Neural-network predictions for materials that may not exist (not first-principles results)

formula  space group  system  theory  remark  valence band maximum below the vacuum level [eV]
SiSb2  Pbam  (211) surface, from the bulk band edges  ML-HSE  -  4.85
cubic SrSnF6(110) slab  Fm-3m, #225  from the bulk band edges  ML-HSE  -  11.34
orthorhombic La4TiCSe4N4(201) slab  Pca21, #29  from the bulk band edges  ML-r²SCAN  -  4.77
tetragonal Mg2Ca2P2O(001) slab  I4/mmm, #139  from the bulk band edges  ML-HSE  -  3.74
C11H8N2  P-1  (001) surface, from the bulk band edges  ML-HSE  -  5.69
orthorhombic CaTe2O5(101) slab  Pbcn, #60  from the bulk band edges  ML-r²SCAN  -  5.54
monoclinic W2MoTe6(10-2) slab  P21/c, #14  from the bulk band edges  ML-HSE  -  4.95
tetragonal Cd4BeTe5(110) slab  I-4m2, #119  from the bulk band edges  ML-HSE  -  5.68
Sr2WO5  Pna21  (110) surface, from the bulk band edges  ML-r2SCAN+U  -  5.54
monoclinic B2TeF6(101) slab  P21, #4  from the bulk band edges  ML-HSE  -  7.71
CsLiO  I4/mmm  (114) surface, from the bulk band edges  ML-r2SCAN+rVV10  -  2.41
orthorhombic Rb2TiSe3(131) slab  Cmcm, #63  from the bulk band edges  ML-HSE  -  4.76
triclinic La8Mo7O24(100) slab  P-1, #2  from the bulk band edges  ML-HSE  -  3.53
SrMn7V2Ni3Ag2O20  P-1  (101) surface, from the bulk band edges  ML-HSE  -  5.17
monoclinic Lu2Si2O7 (lutetium pyrosilicate)  C2/m, #12  (010) surface, from the bulk band edges  ML-HSE  -  6.55
monoclinic GaO2(110) slab  C2/m, #12  from the bulk band edges  ML-r²SCAN  -  6.96
orthorhombic TiTaN3(213) slab  Amm2, #38  from the bulk band edges  ML-HSE  -  6.10
YLaO3  P63/mmc  (10-10) surface, from the bulk band edges  ML-HSE  -  5.86
rhombohedral Ba2GdScI9Cl(11-20) slab  R3m, #160  from the bulk band edges  ML-HSE  -  6.78
cubic Ba3NF3(210) slab  Pm-3m, #221  from the bulk band edges  ML-r²SCAN  -  2.01
monoclinic MgAl2Se2S2(100) slab  C2, #5  from the bulk band edges  ML-r²SCAN  -  7.35
monoclinic MnAs2O4(101) slab  C2, #5  from the bulk band edges  ML-r2SCAN+U  -  5.70
rhombohedral Na4Cd2SiPdO8(11-23) slab  R-3m, #166  from the bulk band edges  ML-HSE  -  5.26
orthorhombic FrAgThS3(130) slab  Cmcm, #63  from the bulk band edges  ML-HSE  -  5.32
CuGeO3  P21/c  (10-2) surface, from the bulk band edges  ML-r²SCAN  -  6.69
orthorhombic RbBaBr3(100) slab  Pnma, #62  from the bulk band edges  ML-HSE  -  7.57
hexagonal Nd3NiGaSe7(11-20) slab  P63, #173  from the bulk band edges  ML-r²SCAN  4f levels left out  4.36
monoclinic Zn2MnSiO6(101) slab  P21, #4  from the bulk band edges  ML-r2SCAN+U  -  7.32
trigonal In2SeS2(10-12) slab  P-3m1, #164  from the bulk band edges  ML-HSE  -  6.53
triclinic CaMgP2O7 (calcium magnesium pyrophosphate)  P-1, #2  (110) surface, from the bulk band edges  ML-HSE  -  8.65
monoclinic KLa2OsO6(010) slab  P21/c, #14  from the bulk band edges  ML-r²SCAN  -  4.17
rhombohedral CaHgW2Se6(01-18) slab  R3, #146  from the bulk band edges  ML-HSE  -  5.28